1. C6H11N2O4V (space group C2221): ML-r2SCAN+rVV10 average electron effective mass 14.1 m0
2. orthorhombic Rb₂CrCl₅ (space group Pnma), (101)-oriented surface, from the bulk band edges: ML-DFT-HSE06 ionisation energy 7.17 eV
3. non-crystalline (B₂O₃)₀.₅₈₇(WO₃)₀.₂₀₆(HfO₂)₀.₂₀₆: ML-r2SCAN with HSE06's shift (remark: a learned potential made the glass; this method failed a lab check) estimated optical band gap (Tauc) 4.68 eV
4. tetragonal Au₁₂In₃Al (space group P4/mmm): ML-DFT-r2SCAN estimated band-gap energy 0.00 eV